Within ML-r2SCAN+U and HSE06, Ca2Te3O8 (P6_3mc, hexagonal) is found to have an index of refraction of 1.85.